Rough figures, taken from calculations and perturbed at random

approximate HSE06 hybrid DFT run on cubic boron arsenide (F-43m, #216), carbon on the arsenic site paired with beryllium on the boron site finished: transition level above valence band (-1/-2) = 0.21 eV
approximate HSE06 hybrid DFT run on rutile GeO2 (P42/mnm), F on O's site next to Sb on Ge's site finished: transition level above valence band (+2/0) = 3.32 eV
approximate HSE06 hybrid DFT run on 4H-silicon carbide (P6_3mc, #186), nitrogen on the carbon site paired with fluorine on the carbon site (remark: F_C–N_C(+4) may not be converged) finished: transition level above valence band (+4/+2) = 0.3 eV
approximate HSE06 hybrid DFT run on anatase titanium dioxide, magnesium on the titanium site paired with magnesium on the titanium site (remark: the host may rearrange around Mg_Ti–Mg_Ti(-1)) finished: transition level above valence band (-1/-4) = 1.78 eV